Output of a DFT surrogate for known or invented materials (not simulated directly)

## Mo$_{2}$GaC (0001) contact on AlN (0001)A, fit 2
ML-r2SCAN+rVV10 with HSE06 band edges results
remark: this method failed a lab check
electron barrier: 2.75 eV